amorphous La52Fe48 oxide by ML-DFT-r2SCAN (remark: a learned potential made the glass) → dielectric constant κ (static) 20.7
amorphous Ge43In41Ga16 oxide by ML-DFT-r2SCAN (remark: a learned potential made the glass) → dielectric constant κ (static) 11.8
amorphous Si50Se25Te25 by ML-DFT-r2SCAN (remark: a learned potential made the glass) → dielectric constant κ (static) 9.6
amorphous Sn50Te50 oxide by ML-DFT-r2SCAN (remark: a learned potential made the glass) → dielectric constant κ (static) 16.1
amorphous Si-Ca-B-O-N (cation ratio Si:Ca:B = 71:15:14, N/(N+O) = 0.39) by ML-DFT-r2SCAN (remark: a learned potential made the glass) → dielectric constant κ (static) 6.93
amorphous Sn60Ti32Mg8 oxide by ML-DFT-r2SCAN (remark: a learned potential made the glass) → dielectric constant κ (static) 17.2
amorphous MgTaSiNbOx (Mg:Ta:Si:Nb = 71:19:6:4) by ML-DFT-r2SCAN (remark: a learned potential made the glass) → dielectric constant κ (static) 12.9
amorphous Hf93Mg7 oxynitride with 34% N by ML-DFT-r2SCAN (remark: a learned potential made the glass) → dielectric constant κ (static) 22.9
amorphous Si28C35H37 at 1.916 g/cm³ by ML-DFT-r2SCAN (remark: a learned potential made the glass) → dielectric constant κ (static) 5.99
amorphous Al38Mg38Hf24 oxide by ML-DFT-r2SCAN (remark: a learned potential made the glass) → dielectric constant κ (static) 11.9
amorphous Zn75Sn25 oxide by ML-DFT-r2SCAN (remark: a learned potential made the glass) → dielectric constant κ (static) 13.9
amorphous SiTiAlOx (Si:Ti:Al = 42:37:21) by ML-DFT-r2SCAN (remark: a learned potential made the glass) → dielectric constant κ (static) 8.7
amorphous Si-Bi-O-N (cation ratio Si:Bi = 68:32, N/(N+O) = 0.14) by ML-DFT-r2SCAN (remark: a learned potential made the glass) → dielectric constant κ (static) 9.5
amorphous NaAlOx (Na:Al = 74:26) by ML-DFT-r2SCAN (remark: a learned potential made the glass) → dielectric constant κ (static) 8.0
amorphous InNbOx (In:Nb = 56:44) by ML-DFT-r2SCAN (remark: a learned potential made the glass) → dielectric constant κ (static) 19.5
amorphous TaInGaOx (Ta:In:Ga = 42:37:21) by ML-DFT-r2SCAN (remark: a learned potential made the glass) → dielectric constant κ (static) 16.1
amorphous Sn–Ge–As–Se (15 at.% Sn, 37 at.% Ge, 24 at.% As and 24 at.% Se) by ML-DFT-r2SCAN (remark: a learned potential made the glass) → dielectric constant κ (static) 28.1
amorphous Zr-Y-B-Al-O-N (cation ratio Zr:Y:B:Al = 38:35:18:9, N/(N+O) = 0.3) by ML-DFT-r2SCAN (remark: a learned potential made the glass) → dielectric constant κ (static) 19.5
amorphous Ga–Te–Se (17 at.% Ga, 15 at.% Te and 68 at.% Se) by ML-DFT-r2SCAN (remark: a learned potential made the glass) → dielectric constant κ (static) 15.5
amorphous indium gallium tin oxide (In0.64Ga0.28Sn0.08O1.54) by ML-DFT-r2SCAN (remark: a learned potential made the glass) → dielectric constant κ (static) 15.0
amorphous B53S47 oxide by ML-DFT-r2SCAN (remark: a learned potential made the glass) → dielectric constant κ (static) 4.69
amorphous Zr62Y17Mg11Nb10 oxide by ML-DFT-r2SCAN (remark: a learned potential made the glass) → dielectric constant κ (static) 22.4
amorphous Ta82B9La9 oxide by ML-DFT-r2SCAN (remark: a learned potential made the glass) → dielectric constant κ (static) 18.0
amorphous S80La20 oxynitride with 20% N by ML-DFT-r2SCAN (remark: a learned potential made the glass) → dielectric constant κ (static) 8.9
amorphous Ga–Ge–Se (11 at.% Ga, 63 at.% Ge and 26 at.% Se) by ML-DFT-r2SCAN (remark: a learned potential made the glass) → dielectric constant κ (static) 20.2
amorphous AsSe (atomic ratio As:Se = 25:75) by ML-DFT-r2SCAN (remark: a learned potential made the glass) → dielectric constant κ (static) 9.9
amorphous Ta–Ag–Ge–Se (22 at.% Ta, 14 at.% Ag, 14 at.% Ge and 50 at.% Se) by ML-DFT-r2SCAN (remark: a learned potential made the glass) → dielectric constant κ (static) 19.0
amorphous TaSiOx (Ta:Si = 52:48) by ML-DFT-r2SCAN (remark: a learned potential made the glass) → dielectric constant κ (static) 9.1
amorphous Ge–As–Te (18 at.% Ge, 56 at.% As and 26 at.% Te) by ML-DFT-r2SCAN (remark: a learned potential made the glass) → dielectric constant κ (static) 19.5
amorphous Sb56Ga29Si15 oxide by ML-DFT-r2SCAN (remark: a learned potential made the glass) → dielectric constant κ (static) 11.7
amorphous BaAlSiZrOx (Ba:Al:Si:Zr = 35:33:22:10) by ML-DFT-r2SCAN (remark: a learned potential made the glass) → dielectric constant κ (static) 10.8
amorphous ZnGaWOx (Zn:Ga:W = 52:39:9) by ML-DFT-r2SCAN (remark: a learned potential made the glass) → dielectric constant κ (static) 12.8